Surrogate-model predictions

Q: What does ML-estimated r2SCAN+rVV10 give for the Fm-3m ScSb (100)/R-3 Ba2BiSbO6 (10-14) interface (remark: this method failed a lab check: work of separation)?
A: The work per unit area to separate the interface into two free surfaces is 1.5 J/m².

Q: What does ML-estimated r2SCAN+rVV10 give for the Pm-3m PdCu3 (110)/Pnma Ca2SiO4 (010) interface (remark: this method failed a lab check: work of separation)?
A: The work per unit area to separate the interface into two free surfaces is 1.2 J/m².

Q: What does ML-estimated r2SCAN+rVV10 give for the R-3m NaErS2 (10-14)/P-3m1 MgBr2 (0001) interface?
A: The work per unit area to separate the interface into two free surfaces is 0.2 J/m².

Task: estimate the ML-estimated r2SCAN+rVV10 result for the F-43m AlAs (110)/I4/mmm Bi2O2Te (103) interface.
Answer: work per unit area to separate the interface into two free surfaces 1.1 J/m²

Task: estimate the ML-estimated r2SCAN+rVV10 result for P-62m Pt2Ge(11-21) on Fm-3m BaF2(111) (remark: this method failed a lab check: work of separation).
Answer: work per unit area to separate the interface into two free surfaces 0.5 J/m²

Task: estimate the ML-estimated r2SCAN+rVV10 result for Cmcm HfSi2(010) on P4/mbm Hf3Si2(100).
Answer: work per unit area to separate the interface into two free surfaces 3.9 J/m²

Task: estimate the ML-estimated r2SCAN+rVV10 result for the Fm-3m MgO (100)/P-4m2 CdZnTe2 (001) [zincblende (100)] interface.
Answer: work per unit area to separate the interface into two free surfaces 0.4 J/m²

Q: What does ML-estimated r2SCAN+rVV10 give for the P6_3/mmc Dy (10-10)/P4/nmm BiOBr (001) interface (remark: this method failed a lab check: work of separation)?
A: The work per unit area to separate the interface into two free surfaces is 1.2 J/m².

Q: What does ML-estimated r2SCAN+rVV10 give for the Pm-3n Nb3Pt (100)/R-3m KLaO2 (10-14) interface (remark: this method failed a lab check: work of separation)?
A: The work per unit area to separate the interface into two free surfaces is 1.6 J/m².

Task: estimate the ML-estimated r2SCAN+rVV10 result for the Fm-3m ScSb (100)/P4_2/ncm AuI (001) interface (remark: this method failed a lab check: work of separation).
Answer: work per unit area to separate the interface into two free surfaces 0.4 J/m²

Q: What does ML-estimated r2SCAN+rVV10 give for the interface between Co (0001) and HfGeO4 (112) (remark: this method failed a lab check: a work of adhesion's change between two substrates)?
A: The reversible work per unit area to separate the interface into two free surfaces is 1.9 J/m².

Q: What does ML-estimated r2SCAN+rVV10 give for the Pmmn RuB2 (110)/I4/mmm K2MgH4 (001) interface (remark: this method failed a lab check: work of separation)?
A: The work per unit area to separate the interface into two free surfaces is 0.8 J/m².

Task: estimate the ML-estimated r2SCAN+rVV10 result for the I-4 Ti3Ge (110)/I4/mcm CuAl2 (211) interface.
Answer: work per unit area to separate the interface into two free surfaces 2.9 J/m²

Q: What does ML-estimated r2SCAN+rVV10 give for the Pm-3n Nb3Pt (111)/P6_3/mmc Ru (0001) interface?
A: The work per unit area to separate the interface into two free surfaces is 4.9 J/m².

Q: What does ML-estimated r2SCAN+rVV10 give for P63/mmc Ti2AlN(0001) on I4/m Hf5Te4(100)?
A: The work per unit area to separate the interface into two free surfaces is 2.1 J/m².

Task: estimate the ML-estimated r2SCAN+rVV10 result for the P-6m2 NbN (10-12)/Pnma Ni2Si (001) interface.
Answer: work per unit area to separate the interface into two free surfaces 4.1 J/m²